These calculated values have been blurred a little, so none is exact

## monoclinic HfO2 (P21/c), Zr on Hf's site next to interstitial O
approximate HSE06 results
complex binding energy for Zr$_\text{Hf}^{0}$ + O$_\text{i}^{2-}$ ⇌ (Zr$_\text{Hf}$–O$_\text{i}$)$^{2-}$ (energy released on pairing): 0.32 eV